Estimates, from a fitted model

Columns: ML-estimated band gap [eV]; ML-estimated Debye temperature [kelvin]; ML-estimated heat conductivity [W/(cm K)]; ML-estimated static dielectric constant; ML-estimated shear modulus [GPa]
AgAl0.44In0.56Te2, 1.48 169 0.0093 10.1 15.7
Tl2.95K0.05TaS4, 2.25 115 0.00426 17.0 6.9
orthorhombic CsCe2Cu0.94Ag0.06Se4 (#63), 1.56 184 0.0088 12.3 18.3
FeBiO2I, 1.87 193 0.0155 18.1 22.7
monoclinic La0.08VGa0.92O4 (#14), 2.95 470 0.0307 9.9 42.9
Cd3As1.7P0.3, 0.12 192 0.0154 22.1 21.7
Sn0.5Ge0.5Se, 0.95 196 0.0097 24.7 17.1
Mg0.08Cd0.92As2, 1.07 216 0.0175 17.3 20.4